Crystal, Symmetry, Theory, Bulk modulus B0 [GPa]
rhombohedral La2MnCo2Si3Rh, R-3m, ML-r2SCAN, 105
hexagonal Tb4TeSe3, P6_3/mmc, ML-r2SCAN+rVV10, 84